Learned estimates of DFT results for real and hypothetical materials (not first-principles results)

[an ML model of a dielectric-dependent hybrid+SOC] LaY0.25Al0.75O3/Na0.5K0.5NbO3 heterojunction on SrTiO3(001) (remark: this method failed a lab check): CBO (K0.5Na0.5NbO3 relative to LaAl0.75Y0.25O3) = -3.22 eV
[ML-hybrid DFT (HSE06)] MgTi2O2(PO4)2 (space group #14), Al dopant on a Ti site (remark: further charges may be stable): ε(-/0) − Ev = 1.56 eV
[ML-r²SCAN+rVV10 with HSE06 band edges] MgIn4S7 (space group #164), Al dopant on a Mg site (remark: further charges may be stable): ε(0/+) − Ev = 1.75 eV
[ML-r²SCAN+rVV10] amorphous tantalum boron titanium hafnium oxide (B/(Ta+B+Ti+Hf) = 0.29, Ti/(Ta+B+Ti+Hf) = 0.12, Hf/(Ta+B+Ti+Hf) = 0.06) (remark: a learned potential made the glass): mass density ρm = 6.01 g/cm³
[ML-r²SCAN+U] SrGdCrS4 (space group C2/c): CBM effective mass = 1.41 m₀
[ML-r²SCAN+U and HSE06] Cs2Pu2O7 (space group C2/m): electronic dielectric constant = 3.90
[ML-r²SCAN+rVV10 with HSE06 band edges] TaSi2 (10-10)/SrO (100) Schottky contact (remark: this method failed a lab check): n-type barrier height = 0.90 eV
[ML-DFT (r2SCAN)] VGaO3 (space group Ibca), (111) surface: E_vac − E_VBM = 4.64 eV